Surrogate-model predictions

monoclinic hafnium oxide [P21/c], K-O pair (K_i–O_i)
functional: ML-estimated HSE06
remark: shallow levels aren't counted
(+1/-1) defect level above the top of the valence band: 2.14 eV

3C-SiC [F-43m], Cl on C's site next to interstitial Li
functional: ML-HSE06
remark: shallow levels aren't counted
(+4/+3) defect level above the top of the valence band: 0.77 eV